Surrogate-model predictions

[surrogate r2SCAN+rVV10] orthorhombic Pd₃S(001) deposited on hexagonal Ru₂B₃(101̄2): W_sep = 3.28 J/m2
[surrogate r2SCAN+rVV10] orthorhombic V₃B₄(001) deposited on cubic Cu(110): W_sep = 3.93 J/m2
[surrogate r2SCAN+rVV10] hexagonal TaSi₂(101̄1) deposited on cubic LaTe(100): W_sep = 1.71 J/m2
[surrogate r2SCAN+rVV10] monoclinic Ga₂Se₃(010) deposited on rhombohedral LaAlO₃(112̄0): W_sep = 0.87 J/m2